formula & space group & method & splitting between the top valence band and the next same-spin band [eV] \\
\hline
Y2ScVO6 & P21/c & ML-r²SCAN+U & 0.00 \\
Li$_2$Ni$_3$AlO$_6$ (lithium nickel aluminum oxide) & C2, no. 5 & ML-r²SCAN+U & 0.21 \\
Tl3La2UTe6 & C2/m & ML-r²SCAN+rVV10 & 0.02 \\
Ba$_2$CoF$_6$ (barium cobalt fluoride) & P$\bar{1}$, no. 2 & ML-r²SCAN+U & 0.04 \\
Fe$_7$Li$_5$Ni$_4$O$_{17}$Zn & Pc, no. 7 & ML-r²SCAN+U & 0.05 \\
LiBi2MoO6 & P21/c & ML-r2SCAN & 0.00 \\
Rb3PuF6 & P21/c & ML-r²SCAN+U & 0.00 \\
CaMo$_3$O$_{12}$Tl$_4$ & C2, no. 5 & ML-r²SCAN+U & 0.13 \\
CsCuAlF$_6$ (cesium copper aluminum fluoride) & P1, no. 1 & ML-r²SCAN+U & 0.75 \\
Ga$_3$Ca$_8$Mo$_4$S$_{24}$ (gallium calcium molybdenum sulfide) & P1, no. 1 & ML-r2SCAN & 0.07 \\
BBi$_2$FeO$_6$ & P$\bar{1}$, no. 2 & ML-r²SCAN+U & 0.06 \\
ScMnO3 & Pnma & ML-r²SCAN+U & 0.48 \\